Sr2CrO5 (C2/m), O vacancy by ML-r2SCAN with HSE06 band edges (remark: further charges may be stable) => charge-state transition level (−/0) referenced to the VBM 2.50 eV
SnMg₂SiAs₄ (No. 82), Co_Sn by ML-r2SCAN+rVV10 with HSE06 band edges (remark: further charges may be stable) => charge-state transition level (−/0) referenced to the VBM 0.66 eV
Al₂SiTe (No. 122), N_Te by ML-r2SCAN+rVV10 with HSE06 band edges (remark: further charges may be stable) => charge-state transition level (−/0) referenced to the VBM 0.01 eV
SrGe7N10 (Pc), N vacancy by ML-DD-RSH-CAM (remark: further charges may be stable) => charge-state transition level (−/0) referenced to the VBM 3.09 eV
NiLa₂BaO₅ (No. 127), N_O by ML-DD-RSH-CAM (remark: further charges may be stable) => charge-state transition level (−/0) referenced to the VBM 2.54 eV
ScZnCsTe$_{3}$ (Cmcm), Zn-on-Cs antisite by ML-HSE06 (remark: further charges may be stable) => charge-state transition level (−/0) referenced to the VBM 0.73 eV
Zn₂Si₂AsP₃ (No. 5), V_As by ML-HSE06 (remark: further charges may be stable) => charge-state transition level (−/0) referenced to the VBM 1.04 eV
GaNi₂Ti₂Sb (No. 122), Co_Sb by ML-r2SCAN with HSE06 band edges (remark: further charges may be stable) => charge-state transition level (−/0) referenced to the VBM 0.21 eV
ZrCaS₃ (No. 62), Al_Zr by ML-DD-RSH-CAM (remark: further charges may be stable) => charge-state transition level (−/0) referenced to the VBM 0.30 eV
GaHg₂AgSe₄ (No. 121), V_Ga by ML-r2SCAN+rVV10 with HSE06 band edges (remark: further charges may be stable) => charge-state transition level (−/0) referenced to the VBM 0.38 eV
SrIn2P2 (P63/mmc), C on P's site by ML-HSE06 (remark: further charges may be stable) => charge-state transition level (−/0) referenced to the VBM 0.00 eV
Cu2MgSiSnS3 (Cm), Sn vacancy by ML-DD-RSH-CAM (remark: further charges may be stable) => charge-state transition level (−/0) referenced to the VBM 0.64 eV
TaYBa₂O₆ (No. 19), Si_Ta by ML-HSE06 (remark: further charges may be stable) => charge-state transition level (−/0) referenced to the VBM 1.15 eV
Mo₃Mg₂O₈ (No. 186), Hᵢ by ML-DD-RSH-CAM (remark: further charges may be stable) => charge-state transition level (−/0) referenced to the VBM 3.17 eV
BAsO₄ (No. 152), Pt_B by ML-r2SCAN with HSE06 band edges (remark: further charges may be stable) => charge-state transition level (−/0) referenced to the VBM 4.09 eV
AgVO3 (Cm), Co on V's site by ML-HSE06 (remark: further charges may be stable) => charge-state transition level (−/0) referenced to the VBM 0.75 eV
Zn2GeSiN4 (I-4), Li on Zn's site by ML-HSE06 (remark: further charges may be stable) => charge-state transition level (−/0) referenced to the VBM 0.52 eV
Ag₂SrSiS₄ (No. 23), F_S by ML-DD-RSH-CAM (remark: further charges may be stable) => charge-state transition level (−/0) referenced to the VBM 1.41 eV
ZrMgN₂ (No. 227), Mg_Zr by ML-HSE06 (remark: further charges may be stable) => charge-state transition level (−/0) referenced to the VBM 0.00 eV
AgBi2Se3Cl (P21/m), N on Se's site by ML-r2SCAN+rVV10 with HSE06 band edges (remark: further charges may be stable) => charge-state transition level (−/0) referenced to the VBM 0.00 eV
BiCdPS (No. 160), V_Cd by ML-HSE06 (remark: further charges may be stable) => charge-state transition level (−/0) referenced to the VBM 0.17 eV
ordered Hf₀.₅Ti₀.₅O₂ (No. 2), Nb_Hf by ML-r2SCAN with HSE06 band edges (remark: further charges may be stable) => charge-state transition level (−/0) referenced to the VBM 4.21 eV
CdSiN₂ (No. 122), Cd_N by ML-r2SCAN with HSE06 band edges (remark: further charges may be stable) => charge-state transition level (−/0) referenced to the VBM 2.91 eV
ZnBeSi₂P₄ (No. 82), Nd_Zn by ML-r2SCAN with HSE06 band edges (remark: further charges may be stable; 4f levels left out) => charge-state transition level (−/0) referenced to the VBM 2.00 eV
HfLi₄S₄ (No. 62), V_S by ML-r2SCAN+rVV10 with HSE06 band edges (remark: further charges may be stable) => charge-state transition level (−/0) referenced to the VBM 4.15 eV
Se (No. 148), As_Se by ML-r2SCAN+rVV10 with HSE06 band edges (remark: further charges may be stable) => charge-state transition level (−/0) referenced to the VBM 0.68 eV
ZrMg₄N₄ (No. 2), Cr_Mg by ML-HSE06 (remark: further charges may be stable) => charge-state transition level (−/0) referenced to the VBM 2.46 eV
Ru2Ge3 (Pbcn), Al on Ge's site by ML-r2SCAN with HSE06 band edges (remark: further charges may be stable) => charge-state transition level (−/0) referenced to the VBM 0.00 eV
LaAl3N4 (P-43m), interstitial Al by ML-HSE06 (remark: further charges may be stable) => charge-state transition level (−/0) referenced to the VBM 3.23 eV
Ba₅P₂₄Pd₂ (No. 44), V_P by ML-HSE06 (remark: further charges may be stable) => charge-state transition level (−/0) referenced to the VBM 1.04 eV
NaCsTe (No. 129), Sb_Te by ML-r2SCAN+rVV10 with HSE06 band edges (remark: further charges may be stable) => charge-state transition level (−/0) referenced to the VBM 1.46 eV
CuCaAs (No. 5), Sc_Ca by ML-HSE06 (remark: further charges may be stable) => charge-state transition level (−/0) referenced to the VBM 0.48 eV